# Values estimated by a neural network for real and hypothetical materials (not simulated directly)

| Formula | Theory | Remark | Work of separation (WoS) [J/m^2] |
|---|---|---|---|
| Fm-3m DyH2(111) on P42/mnm RuO2(110) | ML-r2SCAN+rVV10 | this method failed a lab check | 3.85 |
| trigonal Si$_3$N$_4$ (10-10) on top of cubic TiN (100) | ML-r2SCAN+rVV10 | this method failed a lab check | 2.22 |
| I41/amd Sn(110) on P63/mmc LaSeF(10-10), fit 3 | ML-r2SCAN+rVV10 | this method failed a lab check | 0.41 |
| C2/m CoGe(001) on F-43m BP(110) | ML-r2SCAN+rVV10 | this method failed a lab check | 2.85 |
| Fm-3m TiN(100) on Fm-3m LiI(100), fit 2 | ML-r2SCAN+rVV10 | this method failed a lab check | 0.39 |
| cubic Na$_2$Se (111) on top of tetragonal Ba$_2$PbO$_4$ (001) | ML-r2SCAN+rVV10 | this method failed a lab check | 0.64 |
| cubic NaH (100) on top of tetragonal BaNb$_4$O$_6$ (001) | ML-r2SCAN+rVV10 | this method failed a lab check | 1.10 |
| Pm-3m LaPd3(100) on I-4 Ni3P(110) | ML-r2SCAN+rVV10 | this method failed a lab check | 2.96 |